Machine-learning estimates, not calculations

Within ML-estimated HSE06, P on O's site next to interstitial O in HfO2 (space group Pca21) (remark: shallow levels aren't counted) is found to have a transition level above valence band (+3/+1) of 2.89 eV.